These calculated values have been blurred a little, so none is exact

polar orthorhombic hafnium dioxide [Pca21], Al_Hf-Si_Hf; approximate HSE06; (-1/-3) thermodynamic transition level above the valence band edge 5.03 eV